Surrogate-model predictions

The Al_Ga-N_As pair in zinc-blende GaAs was studied in estimated HSE06, where its neutral complex dissociation energy equals 0.27 eV.
Within estimated HSE06, a single Sr atom replacing Zr paired with an interstitial N atom at nearest-neighbour distance in monoclinic ZrO2 is found to have a binding energy (positive if they attract) (Sr_Zr(-2) + N_i(+2) → Sr_Zr–N_i(0)) of 1.44 eV.
The F_O substitutional defect immediately neighbouring an extra Li atom between lattice sites in alpha-quartz SiO2 was studied in ML-estimated HSE06, where its binding energy of the neutral pair equals 4.28 eV.
Within surrogate HSE06, substitutional Ta on the Si site directly beside the Zr-on-Si substitution in beta-Si3N4 (P63/m) is found to have a pair binding energy (Ta_Si(+1) + Zr_Si(0) → Ta_Si–Zr_Si(+1)) of 0.17 eV.
A complex of the Cd-on-Zr substitution and the O vacancy at nearest-neighbour separation in HfZrO4 (Pc) (an ordered alloy) was studied in estimated HSE06, where its binding energy of the pair in charge state +2 equals 1.14 eV.
Within ML-HSE06, a complex of Se in place of one O atom and Zr on the Ga site in beta-Ga2O3 (C2/m) is found to have a binding energy for E_F pinned at the host's own trapped hole's level of -1.36 eV.
A complex of Si occupying one Hf site and Sc substituting for Hf at nearest-neighbour separation in monoclinic HfO2 (P21/c) was studied in estimated HSE06, where its binding energy (positive if they attract) (Sc_Hf(-1) + Si_Hf(-2) → Sc_Hf–Si_Hf(-3)) equals -0.19 eV.
A complex of a zinc atom occupying an aluminum site and an extra, interstitial nickel atom in theta-Al2O3 was studied in surrogate HSE06, where its binding energy (positive if they attract) (Zn_Al(-1) + Ni_i(+2) → Zn_Al–Ni_i(+1)) equals 1.58 eV.
A complex of the La-on-Sr substitution and the Br_O substitutional defect at nearest-neighbour separation in antiferrodistortive SrTiO3 was studied in ML-HSE06, where its binding energy for E_F pinned at the host's own trapped hole's level equals -0.19 eV.
The nearest-neighbour pair of K at an interstitial site and interstitial K in diamond cubic Si (Fd-3m) was studied in ML-predicted HSE06, where its charge-conserving binding energy for K_i(+1) + K_i(+1) → K_i–K_i(+2) equals -0.25 eV.
Within surrogate HSE06, a hydrogen interstitial beside tellurium at a germanium site in diamond-cubic Ge (Fd-3m) is found to have an equilibrium binding energy at mid-gap of 1.16 eV.
Cr replacing a C atom paired with an O atom occupying a C site in 4H-SiC was studied in estimated HSE06, where its binding energy (Fermi level at the conduction band's bottom) equals 1.33 eV.
Within estimated HSE06, a missing antimony atom beside a germanium atom occupying a gallium site in zinc-blende GaSb is found to have a binding energy when E_F lies at the conduction band's bottom of 0.87 eV.
Within ML-HSE06, the first-neighbour pair formed by the Ge_In substitutional defect and the P_O substitutional defect in bixbyite In2O3 is found to have a neutral-state association energy of 1.69 eV.
Substitutional phosphorus on the gallium sublattice paired with yttrium replacing a gallium atom in hexagonal GaN was studied in ML-predicted HSE06, where its binding energy of the +2 complex equals 0.29 eV.
Within ML-estimated HSE06, one Cu atom in place of a host Si atom immediately neighbouring an interstitial Li atom in ZrSiO4 (I41/amd) is found to have a binding energy (positive if they attract) (between neutral defects) of 5.69 eV.